{"compound": "Ba₃NP", "space_group": "Pmc2₁", "method": "ML-r2SCAN+rVV10", "hole effective mass m_h* [m0]": 0.9}